# Properties predicted by machine learning for known or invented materials (not first-principles results)

ML-HSE06 + SOC gives Si0.09375Ge0.90625/Si0.75Ge0.25 on GaAs(001) (remark: this method failed a lab check) an electron barrier from the first layer into the second of -0.53 eV.
ML-HSE06 + SOC gives a GaAs0.75P0.25/AlP heterostructure grown on GaAs(001) (remark: this method failed a lab check) a hole barrier from the first layer into the second of 0.85 eV.
ML-DFT-r2SCAN gives Cu3TaTe4 (I-4c2) a shear modulus of 22.8 GPa.
ML-r2SCAN+U predicts that Ti4Si4O13 (P1) has a hole mass of 13.9 m_e.
ML-DFT-r2SCAN predicts that the Si(110)/FeGe interface, with Hf segregated at the interface has an interface energy of 0.73 J/m².
ML-r2SCAN+rVV10 gives Yb3SbGeTe2 (R3m) a shear modulus of 29.4 GPa.
ML-DFT-r2SCAN gives the mercury rhodium phosphide HgRh5P2 (#71) a plasma frequency of 3.95 eV.
ML-r2SCAN+rVV10 with HSE06 band edges gives the Rh(111)–YAlO3(001) interface an electron barrier of 3.87 eV.
ML-DFT-r2SCAN gives the (010) face of CaLa2Bi2HfO4 (#38) a work function of 3.16 eV.
ML-DFT-r2SCAN predicts that the (11-20) face of V2Fe3Zn intermetallic (#164) has a work function of 4.66 eV.
ML-DFT-r2SCAN gives Sn3Al/a-SiO2 (remark: a learned potential made the glass) a unrelaxed work of separation of 0.13 J/m².
ML-DFT-r2SCAN predicts that the holmium tungsten oxide Ho6WO12 (#148) (300 K) has an isotopically pure lattice thermal conductivity of 4.3 W/(m K).
ML-DFT-r2SCAN predicts that the (100) face of HoIrSn3 intermetallic (#107) has a surface energy of 0.67 J/m2.
ML-HSE06, on the structure from r2SCANh gives La2Ti2O5Te2 (#139) an electronic permittivity in HSE06 of 6.94.
an ML model of a dielectric-dependent hybrid + SOC predicts that a SrHf0.75Sn0.25O3/KNbO3 heterostructure grown on SrTiO3(001) (remark: this method failed a lab check) has an electron barrier from the first layer into the second of -3.42 eV.
ML-r2SCAN+rVV10 gives Y2ScO3(OH)Se (#166) a predicted band gap of 2.10 eV.